Q: What does ML-DFT-r2SCAN give for glassy nickel-aluminum-niobium-cobalt (53 at.% Ni, 19 at.% Al, 14 at.% Nb and 14 at.% Co) (remark: a learned potential made the glass)?
A: The formation energy is -0.2 eV/atom.

Q: What does ML-DFT-r2SCAN give for glassy iron-tantalum-boron-carbon (61 at.% Fe, 4 at.% Ta, 28 at.% B and 7 at.% C) (remark: a learned potential made the glass)?
A: The formation energy is 0.0 eV/atom.

Q: What does ML-r2SCAN+rVV10 give for Ti27Y7.6O65.4 glass (remark: a learned potential made the glass)?
A: The formation energy is -3.5 eV/atom.

Q: What does ML-r2SCAN+rVV10 give for Al29.7Ga4.7Sn4.7O60.9 glass (remark: a learned potential made the glass)?
A: The formation energy is -2.8 eV/atom.